At the ML-r2SCAN meta-GGA level, non-crystalline W46Ni29B19Al6 (remark: a learned potential made the glass) shows a volumetric mass density of 14.09 g/cm3.
According to ML-r2SCAN meta-GGA, non-crystalline Fe66W21Ta13 (remark: a learned potential made the glass) has a volumetric mass density of 12.27 g/cm3.
At the ML-r2SCAN meta-GGA level, non-crystalline W48Ga34Ta18 (remark: a learned potential made the glass) shows a volumetric mass density of 14.82 g/cm3.
At the ML-r2SCAN+rVV10 level, 60.8ZnO–26.6Ga2O3–12.7WO3 glass (mol%) (remark: a learned potential made the glass) shows a volumetric mass density of 5.63 g/cm3.
At the ML-r2SCAN+rVV10 level, 44.8ZnO–40.2SiO2–14.9Ga2O3 glass (mol%) (remark: a learned potential made the glass) shows a volumetric mass density of 4.06 g/cm3.
At the ML-r2SCAN meta-GGA level, non-crystalline Co67B19Fe14 (remark: a learned potential made the glass) shows a volumetric mass density of 8.23 g/cm3.
At the ML-r2SCAN+rVV10 level, 52.7Al2O3–47.3ZrO2 glass (mol%) (remark: a learned potential made the glass) shows a volumetric mass density of 4.03 g/cm3.
According to ML-r2SCAN+rVV10, Hf0.92Si0.08O0.444N1.037 glass (remark: a learned potential made the glass) has a volumetric mass density of 9.81 g/cm3.
According to ML-r2SCAN+rVV10, amorphous Zn59Ga32In9 oxide (remark: a learned potential made the glass) has a volumetric mass density of 5.54 g/cm3.
According to ML-r2SCAN+rVV10, Bi6S54In40 glass (remark: a learned potential made the glass) has a volumetric mass density of 5.13 g/cm3.
At the ML-r2SCAN+rVV10 level, Ge47Si24Sn29 glass (remark: a learned potential made the glass) shows a volumetric mass density of 5.31 g/cm3.
According to ML-r2SCAN+rVV10, amorphous Ge39Sn28In23Zn10 oxide (remark: a learned potential made the glass) has a volumetric mass density of 5.73 g/cm3.
According to ML-r2SCAN+rVV10, amorphous Ba68Y27Si5 oxynitride with 43% N (remark: a learned potential made the glass) has a volumetric mass density of 5.19 g/cm3.
At the ML-r2SCAN+rVV10 level, Ti7Te78S15 glass (remark: a learned potential made the glass) shows a volumetric mass density of 5.23 g/cm3.
At the ML-r2SCAN+rVV10 level, amorphous Co88Nb8Zr4 oxide (remark: a learned potential made the glass) shows a volumetric mass density of 5.56 g/cm3.
At the ML-r2SCAN+rVV10 level, As22Ge17S36Te25 glass (remark: a learned potential made the glass) shows a volumetric mass density of 4.05 g/cm3.